Q: What does ML-r2SCAN+rVV10 with HSE06 band edges give for Pnma Co2Si(001) on R3m BaTiO3(11-20) (remark: this method failed a lab check)?
A: The Schottky barrier height for electrons is 0.24 eV.

Task: estimate the ML-DFT-r2SCAN result for the (010) surface of Ta2ZnAl (Amm2, no. 38).
Answer: surface energy per unit area 2.34 J m⁻²